# Estimates from a network trained on simulations (not calculations)

Q: What does ML-r2SCAN+rVV10 with HSE06 band edges give for ML GaTe supported on NbSe₂ (remark: this method failed a lab check)?
A: The n-type barrier height is 1.68 eV.

Task: estimate the ML-r2SCAN+rVV10 with HSE06 band edges result for monolayer phosphorene on RuAl(110) (remark: this method failed a lab check).
Answer: n-type barrier height 0.43 eV

Task: estimate the ML-r2SCAN+rVV10 with HSE06 band edges result for ML BiOCl supported on TiSe₂ (remark: this method failed a lab check).
Answer: n-type barrier height 0.79 eV

Q: What does ML-r2SCAN+rVV10 with HSE06 band edges give for ML α-In₂Se₃ (tetrahedral In down) supported on Pb(100) (remark: this method failed a lab check)?
A: The n-type barrier height is 0.16 eV.

Task: estimate the ML-r2SCAN+rVV10 with HSE06 band edges result for ML h-BN supported on TiTe₂ (remark: this method failed a lab check).
Answer: n-type barrier height 3.83 eV

Task: estimate the ML-r2SCAN+rVV10 with HSE06 band edges result for ML antimonene supported on PdBi₂ (remark: this method failed a lab check).
Answer: n-type barrier height 0.55 eV

Task: estimate the ML-r2SCAN+rVV10 with HSE06 band edges result for ML GeS supported on NbS₂ (remark: this method failed a lab check).
Answer: n-type barrier height 2.21 eV

Task: estimate the ML-r2SCAN+rVV10 with HSE06 band edges result for ML GeSe supported on Cu₃Au(111) (remark: this method failed a lab check).
Answer: n-type barrier height 1.00 eV